Provenance: each value below was estimated by a machine-learned model emulating the named method, and none was calculated or measured. Some random noise has been added.

In estimated r2SCAN, the dopant segregation energy associated with one B atom in place of a host Si atom at an interface site in the TiN/Si(110) stack (remark: an idealized interface) is -0.9 eV.
Question: For the Co interstitial at the interface that Ge(111) forms with YRh5 (remark: an idealized interface), what is the segregation energy (energy change on moving the dopant from inside the semiconductor to its most stable interface site) in estimated r2SCAN? Answer: -2.16 eV.
When the Mo3Ga/Si(110) interface with a single B interstitial (remark: an idealized interface) is treated with estimated r2SCAN, the bulk-to-interface transfer energy (dopant energy at the best interface site minus that in the semiconductor) is -3.4 eV.
If you need the vacancy-dopant cluster binding energy (amount by which the neutral cluster lies below all its isolated neutral parts) for a complex of one vacancy and two Sb and one P on adjoining lattice sites in germanium, estimated HSE06 gives 4.4 eV.
The entry for the defect in silicon made by adding an extra Pd atom between lattice sites to a dopant-vacancy complex of composition C3V records the estimated HSE06 interstitial trapping energy (energy before capture minus energy after, neutral charge states throughout) as about 3.3 eV.
At the estimated HSE06 level, the pairwise binding energy for a pair of adjacent defects in bulk hexagonal BN comprising the Sb-on-B substitution and the Pd_i defect (remark: all defects neutral) is 1.3 eV.
For a system consisting of the Ni interstitial where Lu (hcp) meets Si(001) (remark: an idealized interface), the estimated r2SCAN segregation energy (minimum dopant energy over interface sites minus its energy within the semiconductor) is -2.0 eV.
The relaxed work of separation (impurity left on the energetically preferred surface) that estimated r2SCAN+rVV10 assigns to TeO2(101) (paratellurite structure) coated with Cu(111), with 11.6 S atoms per square nanometre at the boundary (remark: this method failed a lab check: a work of adhesion's change between two substrates) is 0.51 J/m².
For the dopant-decorated vacancy SbMg2V in Ge (Fd-3m) (remark: all defects neutral), the total cluster binding energy at the estimated HSE06 level of theory is 4.7 eV.
Based on estimated r2SCAN+rVV10, the relaxed separation work (lower of the values for leaving the impurity on the film or on the substrate) for the Ta(110)-on-baddeleyite-type HfO2(-111) interface carrying a sheet density of 9.2e14 C atoms per cm² (remark: this method failed a lab check: a work of adhesion's change between two substrates) is estimated at about 1.4 J/m2.
Applied to S on a host lattice site at the interface of Si(001) with an overlayer of amorphous Al2Hf2O7 (remark: an idealized interface; a learned potential made the glass), estimated r2SCAN gives the dopant segregation energy (positive if the dopant prefers the semiconductor interior to every interface site) as -1.7 eV.
Note on B on the Al sublattice paired with interstitial Ni at nearest-neighbour distance in Al2O3 (C2/m): pair dissociation energy (energy needed to split the neutral pair into isolated neutral defects) with estimated HSE06 is about 2.0 eV.
Going by estimated HSE06, the pair dissociation energy (energy needed to split the neutral pair into isolated neutral defects) for the V_Te defect and one Sn atom in place of a host Zn atom on neighbouring sites in zinc-blende ZnTe should be 2.0 eV.
In the estimated HSE06 description of MgO containing the Ni-on-Mg substitution and a single S atom replacing O as nearest neighbours, the pair binding strength (energy by which the neutral pair lies below its separate neutral constituents) is 1.11 eV.
If estimated HSE06 is used for Cl substituting for Se in the first coordination shell of one N atom adsorbed on the sheet in monolayer WSe2, the resulting neutral-pair binding energy is about 0.57 eV.
